According to ML-r²SCAN+rVV10, the AuIn₂(111)/1L PtSe₂ junction has a unrelaxed work of separation of 0.58 J/m². At the ML-r²SCAN+rVV10 level, the Ru(0001)/1L PtS₂ junction shows a unrelaxed work of separation of 2.04 J/m². At the ML-r²SCAN+rVV10 level, the CoSi₂(110)/1L Sb₂Te₃ junction shows a unrelaxed work of separation of 1.19 J/m². According to ML-r²SCAN+rVV10, monolayer WSi2N4 on Sb(01-12) has a unrelaxed work of separation of 0.32 J/m². According to ML-r²SCAN+rVV10, monolayer ZrS3 on Pd(110) has a unrelaxed work of separation of 2.25 J/m². At the ML-r²SCAN+rVV10 level, the Cu(111)/1L WS₂ junction shows a unrelaxed work of separation of 0.83 J/m². According to ML-r²SCAN+rVV10, monolayer SnSe on HfTe2 has a unrelaxed work of separation of 0.33 J/m². At the ML-r²SCAN+rVV10 level, the IrO₂(110)/1L BiOCl junction shows a unrelaxed work of separation of 0.82 J/m². According to ML-r²SCAN+rVV10, the TaS₂/1L GaSe junction has a unrelaxed work of separation of 0.26 J/m². According to ML-r²SCAN+rVV10, the Ir(110)/1L ZrS₃ junction has a unrelaxed work of separation of 3.42 J/m². According to ML-r²SCAN+rVV10, monolayer arsenene on V(100) has a unrelaxed work of separation of 5.86 J/m². According to ML-r²SCAN+rVV10, the Td-WTe₂/1L MoSSe (S side down) junction has a unrelaxed work of separation of 0.28 J/m². According to ML-r²SCAN+rVV10, the Pt(110)/1L MoSi₂N₄ junction has a unrelaxed work of separation of 0.72 J/m². At the ML-r²SCAN+rVV10 level, the Ir(100)/1L BiOI junction shows a unrelaxed work of separation of 0.97 J/m². At the ML-r²SCAN+rVV10 level, the Al(100)/1L PdSe₂ junction shows a unrelaxed work of separation of 3.68 J/m². At the ML-r²SCAN+rVV10 level, the Mg(0001)/1L h-BN junction shows a unrelaxed work of separation of 0.19 J/m².